Calculated results with some random noise added

| formula | symmetry | case | functional | remark | result |
|---|---|---|---|---|---|
| monoclinic hafnium dioxide | P21/c, monoclinic | magnesium–copper complex (Mg_Hf–Cu_i) | approximate hybrid DFT (HSE06) | - | pairing energy (Mg_Hf^{-1} + Cu_i^{+2} -> (Mg_Hf-Cu_i)^{+1}, energy cost of separating the pair) 2.05 eV |
| diamond cubic elemental silicon | Fd-3m, cubic | nitrogen–platinum complex (N_Si–Pt_Si) | approximate hybrid DFT (HSE06) | - | pairing energy (N_Si^{+1} + Pt_Si^{0} -> (N_Si-Pt_Si)^{+1}, energy cost of separating the pair) 1.92 eV |
| zinc-blende cadmium(II) telluride | - | interstitial manganese diffusion, doubly positive, unpaired electrons: 5 | approximate DFT (r2SCAN) | The lowest form's or the saddle's largest moves, in the smaller cell and then in HSE06, add up to over 0.8 Å, so HSE06's value is less sure | migration energy (E_m) for three-dimensional transport 0.42 eV |
| rutile tin(IV) oxide | P42/mnm, tetragonal | antimony–vacancy complex (Sb_Sn–Va_O) | approximate hybrid DFT (HSE06) | - | (+3/+1) defect level above the top of the valence band 1.31 eV |
| ZB gallium monoarsenide | - | hydrogen–hydrogen complex (H_i–H_i) | approximate hybrid DFT (HSE06) | - | pairing energy (H_i^{-1} + H_i^{+1} -> (H_i-H_i)^{0}, energy cost of separating the pair) 2.27 eV |
| hexagonal lanthanum(III) oxide | P-3m1, trigonal | hafnium–silicon complex (Hf_La–Si_La) | approximate hybrid DFT (HSE06) | the host may rearrange around Hf_La–Si_La(0); Hf_La–Si_La(-2) has rearranged away from the named sites; the host may rearrange around Hf_La–Si_La(-2) | (0/-2) defect level above the top of the valence band 4.71 eV |
| 3C-carborundum | - | interstitial chlorine diffusion, singly negative | approximate hybrid DFT (HSE06) | At the lowest form or the saddle a carrier is only weakly bound, and spreads over much of the supercell | migration energy (E_m) for three-dimensional transport 1.1 eV |
| Si2N2O | Cmc21 | B on Si's site next to a vacancy of O | approximate hybrid DFT (HSE06) | - | pairing energy (B_Si^{-1} + Va_O^{+2} -> (B_Si-Va_O)^{+1}, energy cost of separating the pair) 4.14 eV |
| tungstenite (tungsten(IV) sulfide) | P63/mmc, hexagonal | carbon–carbon complex (C_S–C_S) | approximate hybrid DFT (HSE06) | - | pairing energy (neutral defects, energy cost of separating the pair) 1.12 eV |
| ordered Hf0.5Zr0.5O2 | Pc, monoclinic | tungsten–yttrium complex (W_Hf–Y_Zr), ordered arrangement of the alloy atoms | approximate hybrid DFT (HSE06) | - | (0/-1) defect level above the top of the valence band 3.35 eV |
| alpha-aluminium oxide | R-3c, rhombohedral | calcium–gallium complex (Ca_Al–Ga_Al) | approximate hybrid DFT (HSE06) | - | pairing energy (neutral defects, energy cost of separating the pair) 0.5 eV |
| CoSi2 | Fm-3m | As migration by the vacancy mechanism, fluorite-type, on Si's site, paired with a vacancy of Si | approximate DFT (r2SCAN) | - | migration energy (E_m) for three-dimensional transport 1.92 eV |
| α-calcium difluoride | - | oxygen–yttrium complex (O_F–Y_Ca) | approximate hybrid DFT (HSE06) | the host may rearrange around O_F–Y_Ca(+2); the host may rearrange around O_F(+1) | pairing energy (O_F^{+1} + Y_Ca^{+1} -> (O_F-Y_Ca)^{+2}, energy cost of separating the pair) -0.12 eV |
| alpha-quartz silicon(IV) oxide | P3221, trigonal | carbon–hafnium complex (C_O–Hf_Si) | approximate hybrid DFT (HSE06) | C_O–Hf_Si(+4) can rearrange into a lower defect; C_O–Hf_Si(+4) has rearranged away from the named sites; C_O–Hf_Si(+4) may not be converged; the host may rearrange around C_O–Hf_Si(+4) | pairing energy (C_O^{+2} + Hf_Si^{0} + 2 h⁺ -> (C_O-Hf_Si)^{+4}, energy cost of separating the pair) 2.92 eV |
| bixbyite indium sesquioxide | - | interstitial manganese diffusion, triply positive, unpaired electrons: 4 | approximate DFT (r2SCAN) | r2SCAN's barrier changed by +0.40 eV from the smaller supercell to the larger, so it may not be converged in the cell's size | migration energy (E_m) for three-dimensional transport 1.25 eV |
| zircon-type ZrSiO4 | - | interstitial bromine diffusion, singly positive | approximate DFT (r2SCAN) | - | migration barrier along [0 0 1] 0.66 eV |
| alpha-germanium | - | vacancy–oxygen complex (Va_Ge–O_i) | approximate hybrid DFT (HSE06) | - | pairing energy (neutral defects, energy cost of separating the pair) 1.52 eV |
| diamond-cubic carbon | - | interstitial potassium diffusion, singly positive | approximate DFT (r2SCAN) | - | migration energy (E_m) for three-dimensional transport 2.61 eV |
| beta-trisilicon tetranitride | - | boron–oxygen complex (B_Si–O_N) | approximate hybrid DFT (HSE06) | the host may rearrange around O_N(-1) | pairing energy (B_Si^{-1} + O_N^{-1} -> (B_Si-O_N)^{-2}, energy cost of separating the pair) -0.03 eV |
| beta-gallia | - | aluminum–lithium complex (Al_Ga–Li_Ga) | approximate hybrid DFT (HSE06) | - | (-1/-2) defect level above the top of the valence band 1.61 eV |
| wurtzite gallium mononitride | P63mc, hexagonal | aluminum–zinc complex (Al_Ga–Zn_Ga) | approximate hybrid DFT (HSE06) | - | pairing energy (Al_Ga^{0} + Zn_Ga^{-1} -> (Al_Ga-Zn_Ga)^{-1}, energy cost of separating the pair) 0.55 eV |
| hafnon (hafnium(IV) silicate) | - | nitrogen–silicon complex (N_O–Si_Hf) | approximate hybrid DFT (HSE06) | - | pairing energy (N_O^{-1} + Si_Hf^{0} -> (N_O-Si_Hf)^{-1}, energy cost of separating the pair) 0.99 eV |
| rutile germanium oxide | - | interstitial carbon diffusion, net charge +4 | approximate DFT (r2SCAN) | - | migration barrier along [0 0 1] 1.26 eV |
| wurtzite zinc monoxide | - | interstitial phosphorus diffusion, triply positive | approximate hybrid DFT (HSE06) | In r2SCAN a form with the displaced host atom further from the guest, or the host further rearranged, lies up to 0.3 eV below the lowest compact form; At the lowest form or the saddle a carrier is only weakly bound, and spreads over much of the supercell | migration barrier within the (0 0 1) plane 1.12 eV |